| compound | method | shortest distance across [Å] |
|---|---|---|
| monoclinic NbSe3(001)/cubic NaF(100) stack | ML-r²SCAN+rVV10 | 3.07 |
| tetragonal FePt(100)/orthorhombic SrCaGe(001) stack | ML-r²SCAN+rVV10 | 2.54 |
| rhombohedral KPrTe2(10-14)/orthorhombic GdAlO3(100) stack | ML-r²SCAN+rVV10 | 2.32 |
| rhombohedral BaSiF6(11-20)/cubic HfRu(110) stack | ML-r²SCAN+rVV10 | 2.27 |